According to ML-r²SCAN, the (11-2) surface of Sc2Si2O7 (space group C2/m) has an IP of 7.30 eV. According to ML-r²SCAN, OsFe2Al7Sc4Mg2 (space group Imm2) has a plasma frequency of 1.93 eV. At the ML-r²SCAN level, Ga2InMg (space group P4/mmm) shows a formation energy of -0.01 eV/atom. At the ML-r2SCAN+U and HSE06 level, VAlSbO6 (space group P4_2nm) shows an εs of 20.8. At the ML-r²SCAN level, the (112) surface of NbBiO4 (space group I4_1/a) (from the bulk band edges) shows an IP of 7.13 eV. At the ML-HSE06 with spin–orbit coupling level, Zn0.3125Mg0.6875S0.875Se0.125/AlP on MgS0.875Se0.125(001) (remark: this method failed a lab check) shows a valence-band edge of Zn0.3125Mg0.6875S0.875Se0.125 above that of AlP of -1.24 eV. According to ML-r²SCAN, TaAl (space group Pm-3m) has a formation energy of 0.01 eV/atom. At the ML-r²SCAN level, the (112) surface of Al2Fe4Si3 (space group P4/nmm) shows a work function of 4.63 eV.